Estimates, from a fitted model

# ML-estimated elastic constant C11 [GPa]; ML-estimated volume per atom [Å³]; ML-estimated formation enthalpy per atom [eV per atom]; ML-estimated indentation hardness [GPa]
K$_{3}$Si$_{4}$F$_{19}$: 35, 14.3, -3.43, 1.8
Cr$_{0.62}$Mn$_{0.38}$: 240, 12.1, -0.03, 7.5
SrNdAsO: 130, 23, -2.44, 5.2
LuNi$_{2}$B$_{2}$Au: 300, 12.1, -0.51, 11
Ge$_{0.85}$Sn$_{0.15}$: 110, 24, 0.02, 5.4
Cr0.76Fe0.24: 350, 11.9, 0.08, 6.7
Cs$_{3}$ZnI$_{5}$: 19, 47, -1.50, 0.45
Cr2.925Ca0.081Mg0.069Al1.9Ge2.3Mn0.7F12: 140, 13.0, -2.76, 6.4
VFeO$_{2}$: 240, 10.4, -1.96, 6.9
OsGe: 290, 14.6, -0.11, 8
Pd$_{0.99}$Au$_{0.01}$: 230, 14.9, -0.02, 0.63
Ta$_{0.17}$W$_{0.83}$: 480, 16.1, -0.08, 5.5
Ti$_{0.68}$V$_{0.32}$: 140, 16.3, -0.01, 3.0
Sr(HO)$_{2}$: 90, 12.0, -2.01, 2.5
Sc0.6Al0.4N: 380, 10.5, -1.90, 19
K$_{4}$TcSI$_{12}$: 19, 40, -0.76, 0.69
Pm$_{2}$Te$_{3}$: 90, 31, -1.64, 2.1
Ho$_{2}$Ti$_{2}$Se$_{7}$: 120, 23, -1.59, 2.6
Al0.8Co6.32Pt0.0176W0.8624: 280, 11.6, -0.10, 4.8
Mn$_{3}$Ce$_{2}$(SiO$_{4}$)$_{3}$: 210, 12.3, -3.06, 8
Fe$_{0.2}$Bi$_{0.8}$: 79, 27, 0.10, 1.4
Os$_{3}$P: 500, 13.5, -0.09, 12
Cs$_{2}$Se: 24, 44, -1.32, 0.40
DyNi2B2Ti: 290, 12.4, -0.64, 12